Rough figures, taken from calculations and perturbed at random

Be replacing a Si atom next to Cl on the C site in 4H-SiC was studied in approximate HSE06, where its location of ε(+1/0) above the valence band edge equals 2.69 eV.

Within approximate HSE06, the Cu_Ga substitutional defect in the first coordination shell of one Te atom in place of a host As atom in zinc-blende GaAs (space group F-43m) is found to have a binding energy (positive if they attract) (Cu_Ga(-2) + Te_As(+1) → Cu_Ga–Te_As(-1)) of 0.99 eV.

Within approximate HSE06, Hf at a site normally held by Al next to a single O atom replacing N in wurtzite AlN is found to have a transition level above valence band (0/-1) of 5.34 eV.

A vacancy left by a missing Se atom in the first coordination shell of the V_Se defect in 2H-WSe2 was studied in approximate HSE06, where its energy released by the reaction v_Se(-1) + v_Se(0) → v_Se–v_Se(-1) equals 0.72 eV.

Interstitial Li diffusion in CaF2 (space group Fm-3m) (fluorite-type, charge +1) was studied in approximate r2SCAN, where its migration barrier (in all three dimensions) equals 1.21 eV.

Within approximate HSE06, a F_O substitution next to a vacancy on the Ge site in hexagonal GeO2 (remark: F_O–v_Ge can rearrange into a lower defect; v_Ge can rearrange into a lower defect) is found to have a binding energy (positive if they attract) (F_O(+1) + v_Ge(-2) → F_O–v_Ge(-1)) of 3.54 eV.

The +2 state of interstitial Sn in WS2 (bulk 2H) was studied in approximate HSE06 (remark: r2SCAN's barrier changed by -0.31 eV from the smaller supercell to the larger, so it may not be converged in the cell's size), where its migration barrier (within the (0 0 1) plane) equals 1.12 eV.

Within approximate HSE06, the Mg_Si-H_i pair in α-quartz SiO2 (remark: the host may rearrange around Mg_Si–H_i(+2); the host may rearrange around Mg_Si–H_i(+1)) is found to have a location of ε(+2/+1) above the valence band edge of -0.08 eV.

A vacancy left by a missing O atom and the Zr vacancy side by side in monoclinic ZrO2 was studied in approximate HSE06 (remark: the host may rearrange around v_O–v_Zr(+2); a lower state of v_O–v_Zr(+2) may be missing; the host may rearrange around v_Zr(0); v_Zr can rearrange into a lower defect), where its binding energy at E_F = the host's own trapped hole's level equals 0.94 eV.

Within approximate HSE06, a complex of Zn at a site normally held by Ga and the Zn_Ga substitutional defect at nearest-neighbour separation in zinc-blende GaP is found to have a binding energy evaluated at the valence band's top of -0.03 eV.

Within approximate HSE06, a nearest-neighbor pair of interstitial N and Sn substituting for Hf in monoclinic HfO2 (space group P21/c) (remark: N_i can rearrange into a lower defect) is found to have a neutral complex dissociation energy of 0.54 eV.

The germanium vacancy next to a vacant germanium site in zinc-blende SiGe (an ordered alloy) was studied in approximate HSE06 (remark: v_Ge–v_Ge(0) can rearrange into a lower defect; v_Ge(0) can rearrange into a lower defect), where its charge-neutral pair binding energy equals 1.08 eV.

Within approximate r2SCAN, interstitial Mo diffusion in SnO (space group P4/nmm) (tetragonal, charge +2, unpaired electrons: 2) (remark: The search reached its limit of time before it had tried every likely hop, so a lower path is likelier than usual) is found to have a diffusion barrier (within the (0 0 1) plane) of 1.99 eV.

A vacancy of Ti next to interstitial H in tetragonal SrTiO3 was studied in approximate HSE06 (remark: sensitive to the host's soft mode; the perfect host can distort, which the reference lacks; the host may rearrange around v_Ti–H_i(+1); the host may rearrange around v_Ti(0); v_Ti can rearrange into a lower defect), where its charge-conserving binding energy for v_Ti(0) + H_i(+1) → v_Ti–H_i(+1) equals 0.85 eV.

Within approximate HSE06, scandium on the gallium site beside manganese replacing a gallium atom in alpha-GaN is found to have a binding energy, neutral complex from neutral partners of -0.03 eV.

Within approximate HSE06, a complex of substitutional La on the Al site and substitutional Ti on the Al site at nearest-neighbour separation in sapphire (Al2O3) is found to have a binding energy associated with La_Al(0) + Ti_Al(-1) → La_Al–Ti_Al(-1) of -0.13 eV.